Surrogate-model predictions (not first-principles results)

formula  space group  case  theory  remark  result
amorphous Hf70Al20Y10 oxide  -  -  ML-r2SCAN+rVV10  a learned potential made the glass  mass density 8.1 g/cm^3
Sr₃La₂Ni₃Ge₈Pd₅  Pmmm  -  ML-r²SCAN  -  plasma frequency ω_p 3.8 eV
Cu₂La₃B₂N₃  I4/mmm  neutral La vacancy defect, at the La-rich extreme  ML-r²SCAN  -  ΔE_f 3.6 eV
AlGa₂Ni₉  P4/mmm  -  ML-r²SCAN  -  average linear thermal expansion coefficient at 300 K 12 ppm/K
a-Ta₀.₇₁La₀.₂₉O₂.₂₁  -  -  ML-r2SCAN with HSE06's shift  a learned potential made the glass; this method failed a lab check  estimated optical band gap (Tauc) 4.9 eV
Ti₂AgLa₅O₇S₅  C2/c  -  ML-r²SCAN  -  K_0 98 GPa
Al₃Sc (111)/ZrO₂ (001) (baddeleyite structure) stack  -  -  ML-r2SCAN+rVV10  this method failed a lab check  work of separation 1.5 J/m^2
a-Ge₅₄Te₄₆  -  -  an ML model of a learned potential  -  mass density 5.3 g/cm^3
P4₂/mnm MnF₂ (100) grown on Fm3̄m YH₂ (111)  -  -  ML-r2SCAN+rVV10  this method failed a lab check  work of separation 1.5 J/m^2
a-Ge₁₆Se₆₅Te₁₉  -  -  ML-r2SCAN with HSE06's shift  a learned potential made the glass; this method failed a lab check  estimated optical band gap (Tauc) 1.3 eV
P3̄1m CdAs₂O₆ (101̄0) on I4̄2d MgGeAs₂ (100)  -  -  ML-r2SCAN+rVV10 with HSE06 band edges  -  E_v(film) - E_v(substrate) -3.4 eV
Sn₅Zn₂La₅(001) slab  C2/m  -  an ML model of the study of adsorption in HSE06+D4 (starting from r2SCAN's structures)  -  adsorption energy of hydrogen from HSE06 with the D4 dispersion correction -0.5 eV